A fitted model's guesses for materials that may not exist (not simulated directly).

formula, symmetry, theory, hole density-of-states effective mass [m0]
C4H6N11NaO2, C2/c, ML-r2SCAN+rVV10, 8.8